Machine-learning estimates, not calculations

rhombohedral Bi$_{2}$Te$_{2}$Se(0001) deposited on rhombohedral YOF(0001) by ML-predicted r²SCAN+rVV10 => work of separation 0.22 J/m²
orthorhombic V$_{3}$B$_{4}$(110) deposited on cubic CsBr(100) by ML-predicted r²SCAN+rVV10 (remark: this method failed a lab check: work of separation) => work of separation 0.49 J/m²
face-centered cubic Ac(100) deposited on cubic SrSe(100) by ML-predicted r²SCAN+rVV10 (remark: this method failed a lab check: work of separation) => work of separation 0.66 J/m²
Pnnm CuSe2(101) on Pmn21 Te2SO7(010) by ML-predicted r²SCAN+rVV10 (remark: this method failed a lab check: work of separation) => work of separation 0.17 J/m²
RhSi(001)–Ti(0001) interface by ML-predicted r²SCAN+rVV10 (remark: this method has passed no lab check, and failed one on pairs that react) => work of separation 4.33 J/m²
rhombohedral As(0001) deposited on hexagonal CuS(0001) by ML-predicted r²SCAN+rVV10 => work of separation 1.13 J/m²
I4/mcm CuAl2(101) on Pnma TiSi(210) by ML-predicted r²SCAN+rVV10 => work of separation 2.49 J/m²
B2 TbZn(111) deposited on B3 AlSb(111)B by ML-predicted r²SCAN+rVV10 (remark: this method failed a lab check: work of separation) => work of separation 2.39 J/m²